Ti3TcO in P4/nmm, (101) surface by ML-RPBE -> adsorption energy of N by RPBE -2.40 eV
CsBaSr2LiO4 in Fm-3m by ML-r2SCAN -> mean electron effective mass 0.61 electron masses
Sc5ZnSb3 in P63/mcm, (10-11) surface by ML-r2SCAN -> adsorption energy of CO by r2SCAN -2.46 eV
CdPt on top of a-HfO2, interfacial oxygen 7 nm⁻² by ML-r2SCAN (remark: a learned potential made the glass) -> unrelaxed work of separation 3.19 J/m²
amorphous 39.1Ta2O5–43.8SiO2–17.2Al2O3 (mol%) by ML-r2SCAN (remark: a learned potential made the glass) -> static dielectric constant 9.7
amorphous 58SnO2–42SiO2 (mol%) by ML-r2SCAN+rVV10 (remark: a learned potential made the glass) -> Young's modulus 85 GPa
Ir3Pt2P2 in C2/c by ML-r2SCAN+rVV10 -> predicted band gap 0.00 eV
CsAuSi2Cl6 in Pa-3 by ML-r2SCAN -> mean electron effective mass 1.23 electron masses